These calculated values have been blurred a little, so none is exact.

System: As substituting for Si in plane 5 (site 3, 4 Si neighbors) at the a-Ti0.50Si0.50/Si interface, wide sample 2; functional: approximate r2SCAN (VASP, relaxed); bulk-to-site segregation energy: about 0.00 eV.
The approximate r2SCAN (VASP, relaxed, force limit: 0.01) number for the bulk-to-site segregation energy of As for Si in plane 3 (site 3, with 4 Si as neighbours) at a contact of amorphous Co0.50Si0.50 on Si, sample 2 is about -0.8 eV.
The short answer is that the approximate r2SCAN (Ansatz, unrelaxed, k points: 4) bulk-to-site segregation energy for substitutional As on Si site 9 (6 Ti and 3 Si neighbors) in the film of the amorphous Ti0.50Si0.50/Si contact (sample 1) is -0.7 eV.
Q: What is the approximate HSE06 + SOC bulk-to-site segregation energy for the antimony dopant replacing silicon at site 4 of atomic plane 3 (coordinated by 4 Si) at the interface between silicon and amorphous Ti0.50Si0.50, sample 15? A: -0.7 eV.
In the approximate HSE06 + SOC description of the sulfur dopant replacing silicon at site 1 of atomic plane 2 (coordinated by 4 Si) at the interface between silicon and amorphous Ti0.50Si0.50, sample 23, the bulk-to-site segregation energy is -1.25 eV.
The approximate r2SCAN (VASP, relaxed, k points: 4) result for the bulk-to-site segregation energy of the phosphorus dopant replacing silicon at site 1 of atomic plane 3 (coordinated by 4 Si) at the interface between silicon and amorphous Ti0.33Si0.67, sample 4 is -0.58 eV.
We report the approximate HSE06 (VASP, unrelaxed, k points: 2) bulk-to-site segregation energy for the arsenic dopant replacing silicon at site 4 of atomic plane 4 (coordinated by 4 Si) at the interface between silicon and amorphous Ti0.50Si0.50, sample 14 as about -0.33 eV.
The approximate r2SCAN (VASP, relaxed) prediction for the bulk-to-site segregation energy of the aluminum dopant replacing silicon at site 1 of atomic plane 2 (coordinated by 4 Si) at the interface between silicon and amorphous Ti0.50Si0.50, sample 14 is -0.8 eV.
Modelling wide sample 6 of the Si/amorphous Ti0.50Si0.50 interface with P in place of Si at site 5 of layer 1 (surrounded by 1 Ti and 4 Si) with approximate r2SCAN (VASP, relaxed, k points: 3), one finds that the bulk-to-site segregation energy is about -0.64 eV.
If you need the bulk-to-site segregation energy for the arsenic dopant replacing silicon at site 4 of atomic plane 3 (coordinated by 4 Si) at the interface between silicon and amorphous Ti0.50Si0.50, sample 15, approximate r2SCAN (Ansatz, on VASP's structure, k points: 4) gives about -0.7 eV.
Approximate HSE06 (VASP, unrelaxed) predicts the bulk-to-site segregation energy for a-Ti0.33(Si,Ge)0.67/Si0.5Ge0.5 contact sample #2 with Si-site In (plane 1, site #2, neighbors 1 × Ti, 2 × Ge, 2 × Si) to be about -0.44 eV.
System: substitutional Ga on Si site 7 (7 Ti and 3 Si neighbors) in the film of the amorphous Ti0.50Si0.50/Si contact (sample 6); functional: approximate HSE06 + SOC; bulk-to-site segregation energy: about -1.0 eV.
The bulk-to-site segregation energy that approximate r2SCAN (VASP, relaxed, spin orbit: False) assigns to the indium dopant replacing silicon at site 3 of atomic plane 3 (coordinated by 4 Si) at the interface between silicon and amorphous Ni0.50Si0.50, sample 4 is about 0.02 eV.
Density functional theory with approximate HSE06 + SOC puts the bulk-to-site segregation energy for the S_Si defect with 3 Ge and 1 Si in its coordination shell at site 2 in plane 3 of the Si0.5Ge0.5/a-Ti0.50(Si,Ge)0.50 junction (wide sample 3) at about -1.73 eV.
